# A fitted model's guesses for possibly hypothetical materials

With ML-r2SCANh, we obtain for BaAu2S4 (P21) an enthalpy of formation of -0.79 eV per atom.
Calculations on La2Ni3Si (No. 69) with ML-r2SCAN yield a plasma energy of 2.70 eV.
Calculations on SrCo2O3(OH)2·9H2O (No. 2) with ML-r2SCAN+rVV10 yield an incompressibility of 33.8 GPa.
With ML-r2SCAN+rVV10, we obtain for C15H14BrNO3 (No. 2) an estimated Eg of 2.78 eV.